| compound | symmetry | method | result |
|---|---|---|---|
| ordered Mo₃In₀.₅Ga₀.₅ | P4/mmm | ML-DFT-r2SCAN | reflectance (633 nm) 59 % |
| Pnma Ca3AsN(110) on P63/mmc WSe2(0001), fit 2 | - | ML-r²SCAN+rVV10 with HSE06 band edges | conduction offset (film less substrate) 1.2 eV |
| Rh₄YCa₂Sb₃ | P4̄m2 | ML-DFT-r2SCAN | resistivity times mean free path along best axis 22 ×10⁻¹⁶ Ω m² |
| Zn₂Ca₃Si₂ | C2/m | ML-DFT-r2SCAN | reflectance (450 nm) 46 % |
| C15H15Br2Cu2Cl3O3 | P-1 | ML-DFT-HSE06 | estimated band gap with spin-orbit coupling 3.1 eV |
| Ag2ZnSiTe2Se2 | C2 | ML-DFT-HSE06 | estimated band gap with spin-orbit coupling 1.3 eV |
| FeHgSi₂O₆ | C2/c | ML-r²SCAN+U | distance to the next conduction band of its spin 0.8 eV |
| PdCoIn₂Mg₁₆O₂ | P2₁/c | ML-DFT-r2SCAN | highest plasma frequency 3.9 eV |